Learned estimates of DFT results for possibly hypothetical materials (not calculations)

Formula & Functional & Remark & n-type Schottky barrier [eV] \\
\hline
monoclinic Ni3Sn4(100) contact on rhombohedral SmSI(0001) & ML-r2SCAN+rVV10 with HSE06 band edges & this method failed a lab check; 4f levels left out & 0.53 \\
P63/mmc V2AlC(0001) on P4/nmm TmOI(001) & ML-r2SCAN+rVV10 with HSE06 band edges & this method failed a lab check; 4f levels left out & 0.83 \\
cubic CoSi2(111) contact on rhombohedral LaAlO3(0001) & ML-r2SCAN+rVV10 with HSE06 band edges & this method failed a lab check & 0.90 \\
tetragonal TiH2(101) contact on tetragonal Cu2ZnGeS4(110) & ML-r2SCAN+rVV10 with HSE06 band edges & this method failed a lab check & 0.58 \\
tetragonal YSi2(001) contact on orthorhombic Sb2S3(100) & ML-r2SCAN+rVV10 with HSE06 band edges & this method failed a lab check & 0.49 \\
hexagonal NbSe2(0001) contact on cubic Ge(111) & ML-r2SCAN+rVV10 with HSE06 band edges & this method failed a lab check & 0.41 \\
cubic NdSb(100) contact on orthorhombic Ca2GeO4(100) & ML-r2SCAN+rVV10 with HSE06 band edges & this method failed a lab check; 4f levels left out & 1.36 \\
hexagonal Yb3Si5(10-10) contact on cubic LiBr(100) & ML-r2SCAN+rVV10 with HSE06 band edges & this method failed a lab check & 2.44 \\
Fm-3m Cu(111) on Pa-3 RuSe2(100) & ML-r2SCAN+rVV10 with HSE06 band edges & this method failed a lab check & -0.11 \\
Fm-3m ZrN(100) on R3m MoS2(0001) & ML-r2SCAN+rVV10 with HSE06 band edges & this method failed a lab check & 0.40 \\
monoclinic Ni3Sn4(100) contact on orthorhombic ScAlN2(100) [wurtzite (11-20)] & ML-r2SCAN+rVV10 with HSE06 band edges & this method failed a lab check & 2.21 \\
P-3m1 Sc2C(0001) on F-43m ZnS(111)A & ML-r2SCAN+rVV10 with HSE06 band edges & this method failed a lab check & 0.93 \\
Pm-3m TmAu(100) on F-43m ScPtSb(110) & ML-r2SCAN+rVV10 with HSE06 band edges & this method failed a lab check; 4f levels left out & 0.84 \\
Fm-3m ZrB12(100) on P63mc InN(10-10) & ML-r2SCAN+rVV10 with HSE06 band edges & this method failed a lab check & -0.79 \\
cubic LaPd3(100) contact on cubic GaN(100) & ML-r2SCAN+rVV10 with HSE06 band edges & this method failed a lab check & 1.18 \\
orthorhombic YGe3(010) contact on orthorhombic Sb2Se3(101), coincidence cell 4 & ML-r2SCAN+rVV10 with HSE06 band edges & this method failed a lab check & 0.40 \\
hexagonal Hf5Si3(0001) contact on cubic In2O3(110) & ML-r2SCAN+rVV10 with HSE06 band edges & this method failed a lab check & -0.54 \\
Pm-3m ScPt3(100) on Fm-3m Rb2Se(110) & ML-r2SCAN+rVV10 with HSE06 band edges & this method failed a lab check & 0.57 \\
rhombohedral Sb(01-15) contact on monoclinic HgCdO2(11-1) & ML-r2SCAN+rVV10 with HSE06 band edges & this method failed a lab check & 0.04 \\
cubic ThTe(100) contact on rhombohedral AgScO2(11-20), coincidence cell 4 & ML-r2SCAN+rVV10 with HSE06 band edges & this method failed a lab check & 0.66 \\
hexagonal Cr2AlC(0001) contact on SnSe(100) [Pnma] & ML-r2SCAN+rVV10 with HSE06 band edges & this method failed a lab check & 0.04 \\
cubic Na(110) contact on rhombohedral KBrO3(11-20) & ML-r2SCAN+rVV10 with HSE06 band edges & this method failed a lab check & 0.86 \\
tetragonal NbAs(001) contact on hexagonal TlInS2(0001) & ML-r2SCAN+rVV10 with HSE06 band edges & this method failed a lab check & -0.09 \\
P-3m1 SiTe2(01-11) on Ia-3 Gd2O3(110), fit 2 & ML-r2SCAN+rVV10 with HSE06 band edges & this method failed a lab check; 4f levels left out & 2.74 \\